Estimated by a model fitted to DFT

surrogate r2SCAN+rVV10 run on P21/m PbTi3O7(100) on Pnma GeSe(001) finished: ideal work of separation (W_sep) = 0.62 J m-2
surrogate r2SCAN+rVV10 run on P6/mmm HfB2(10-11) on Fm-3m Na2S(111) (remark: this method failed a lab check: work of separation) finished: ideal work of separation (W_sep) = 0.6 J m-2
surrogate r2SCAN+rVV10 run on PdTe(0001)/TaSb₂(001) stack finished: ideal work of separation (W_sep) = 2.63 J m-2
surrogate r2SCAN+rVV10 run on NiAl(110)/InBO₃(101̄1) stack (remark: this method failed a lab check: work of separation) finished: ideal work of separation (W_sep) = 1.25 J m-2
surrogate r2SCAN+rVV10 run on FeSn(101̄0)/CuGaSe₂(101) stack (remark: this method failed a lab check: work of separation) finished: ideal work of separation (W_sep) = 1.15 J m-2
surrogate r2SCAN+rVV10 run on Fm-3m Cu(110) on Fm-3m SrO(100) (remark: this method failed a lab check: work of separation) finished: ideal work of separation (W_sep) = 1.42 J m-2
surrogate r2SCAN+rVV10 run on MnTe(101̄2)/CaMg₂Bi₂(0001) stack finished: ideal work of separation (W_sep) = 0.66 J m-2
surrogate r2SCAN+rVV10 run on Sc(0001) on a ScN(001) (rock salt structure) substrate (remark: this method failed its lab check) finished: separation work = 1.96 J m-2
surrogate r2SCAN+rVV10 run on Mo₃B₂(110)/Ta₃B₂(110) stack finished: ideal work of separation (W_sep) = 7.79 J m-2
surrogate r2SCAN+rVV10 run on YAg(110)/LiPb(112̄0) stack finished: ideal work of separation (W_sep) = 1.71 J m-2
surrogate r2SCAN+rVV10 run on NiSi₂(111)/TaNi₃(001) stack finished: ideal work of separation (W_sep) = 3.75 J m-2
surrogate r2SCAN+rVV10 run on TlInSe₂(100)/Ag₂BaSnS₄(100) stack finished: ideal work of separation (W_sep) = 0.7 J m-2
surrogate r2SCAN+rVV10 run on Ti₂N(110)/KBr(100) stack (remark: this method failed a lab check: work of separation) finished: ideal work of separation (W_sep) = 0.6 J m-2
surrogate r2SCAN+rVV10 run on hexagonal Co(101̄0)/Sc₃InN(110) stack finished: ideal work of separation (W_sep) = 2.97 J m-2
surrogate r2SCAN+rVV10 run on I4/mmm In(110) on Pm-3n V3Ge(110) finished: ideal work of separation (W_sep) = 2.95 J m-2
surrogate r2SCAN+rVV10 run on Pm-3m ScAl3(110) on Pna21 BiInO3(100) (remark: this method failed a lab check: work of separation) finished: ideal work of separation (W_sep) = 2.51 J m-2